Approximate values: calculated results with some random noise added.

If approximate DFT (r2SCAN) is used for ruthenium-vacancy-assisted migration of ruthenium-site vanadium in hcp ruthenium metal, the resulting max. ETS over solute jumps is 0.54 eV.
System: Ga- or In-site Fe at the In0.25Ga0.75N-on-GaN(0001) interface (2.85×10¹⁴ cm⁻²) (remark: a nearly equal site gives another shift); functional: approximate hybrid DFT (HSE06); interfacial segregation energy relative to bulk In0.25Ga0.75N: about 0.02 eV.
Entry for a solid solution of fluorine in tantalum at a temperature of 750 K: approximate DFT (r2SCAN) segregation free energy at grain boundaries (ΔF_seg) = -1.1 eV.
Approximate HSE06 + SOC | the Si/Si0.125Ge0.84375Sn0.03125 interface, coherently strained to (110)-oriented Si | CBM of Si0.125Ge0.84375Sn0.03125 relative to Si | 0.1 eV
For a system consisting of interstitial indium (In(i)) diffusion in tetragonal stannous oxide (+1 charge state), the approximate DFT (r2SCAN) Em in the (0 0 1) plane is about 0.85 eV.
In approximate DFT (r2SCAN), the interfacial segregation energy relative to bulk In0.25Ga0.75As associated with Ge in place of Ga or In at the interface of In0.25Ga0.75As on GaAs(001) (1.56×10¹⁴ per cm²) is 0.12 eV.
As for Ge/Si0.15625Ge0.75Sn0.09375 on Ge(001), the CBM of Si0.15625Ge0.75Sn0.09375 relative to Ge with approximate HSE06 + SOC comes out at 0.19 eV.
Within approximate dielectric-dependent hybrid + SOC, the VBM of β-Al1.5Ga0.5O3 relative to β-Al0.75Ga1.25O3 for the β-Ga0.5Al1.5O3/β-Ga1.25Al0.75O3 interface, coherently strained to (−201)-oriented β-Al1.5Ga0.5O3 (remark: this method failed a lab check: barrier for holes) comes to about -0.12 eV.
